FeY2O4 (I41/amd) / ML-r2SCAN+U / estimated band-gap energy 2.19 eV
W<sub>2</sub>ZrO<sub>8</sub> (P2<sub>1</sub>3), paired W-on-Zr and Zr-on-W antisites, charge: 0 / ML-r²SCAN / formation energy of a close antisite pair 2.77 eV